A fitted model's guesses for real and hypothetical materials (not calculations):

[ML-r2SCAN] Sc2Ni3CuZr2 (space group Pm): reflectivity for light of wavelength 650 nm = 53 %
[ML-r2SCAN] Hf3V2Zn3 (space group P-62m): reflectivity for light of wavelength 650 nm = 55 %
[ML-r2SCAN] Zr4Sb3 (space group C2/m): reflectivity for light of wavelength 650 nm = 49 %
[ML-r2SCAN] Zr3VPd2 (space group P4/mmm): reflectivity for light of wavelength 650 nm = 60 %